At the ML-r2SCAN+rVV10 level, P63/mmc C(0001) on P6/mmm SrAg5(10-10) (remark: this method failed a lab check) shows a work of separation of 0.67 J/m².
At the ML-r2SCAN+rVV10 level, VCu₃Se₄ in Fmm2 shows a mean lattice thermal conductivity with one isotope of each element at 300 K by the Boltzmann equation in r2SCAN of 4.7 W/(m K).
According to ML-r2SCAN, BaLa₂IrO₈ in P2/m (at 300 K) has an isotopically pure lattice thermal conductivity of 3.3 W/(m K).
According to ML-r2SCAN, HfLaF₇ in P2₁ has a mean electron mass of 16.6 m_e.
According to ML-r2SCAN, CaSi on Cd₂SeTe (001) has an interface energy of -1.36 J/m².
At the ML-r2SCAN level, amorphous Hf72La21Y7 oxynitride with 33% N (remark: a learned potential made the glass) shows a static dielectric constant of 23.3.
At the ML-r2SCAN level, RbTa3Te6 in C2/m shows a bulk modulus of 24.9 GPa.
At the ML-r2SCANh level, a neutral oxygen-site vacancy in Ca₂BiO₆Ta in Cmc2₁ (O-rich) shows a defect formation energy of 4.62 eV.